Values estimated by a neural network for materials that may not exist

## tetragonal RbNaSe (space group P4/nmm, No. 129)
ML-r2SCAN+rVV10 results
cohesive energy: 2.86 eV/atom

## trigonal TiSb2PdRh2 (space group P-3m1, No. 164)
ML-r2SCAN results
absorption of a small sphere in water (700 to 1350 nm): 5.06 μm²/μm³

## ScP (space group P63mc)
ML-r2SCAN results
vibrational free energy (100 K): 43.0 meV/atom

## Na4TcAs2H13 (space group C2/m)
ML-r2SCAN shifted to the HSE06 gap results
onset of direct absorption at 10 per μm: 3.44 eV

## melt-quenched amorphous Si–Nb–Al–O (16.4 at.% Si, 9.8 at.% Nb, 6.6 at.% Al and 67.2 at.% O)
ML-r2SCAN with HSE06's shift results
remark: a learned potential made the glass; this method failed a lab check
refractive index at 633 nm: 1.689

## monoclinic Tl3Ba2PaTe6 (space group C2/m, No. 12)
ML-r2SCAN+rVV10 results
distance to the next conduction band: 0.05 eV

## Ca3ScPd4 (space group Pmmm)
ML-r2SCAN results
interband ε2 (5 eV): 5.81

## monoclinic C19H16BrSrO (space group P2_1, No. 4)
ML-r2SCAN + spin-orbit coupling results
r2SCAN gap with the coupling: 2.49 eV